ML-r2SCAN+rVV10 predicts that BPSi2 in No. 9 has a crystal binding energy relative to isolated atoms of 5.03 eV atom⁻¹.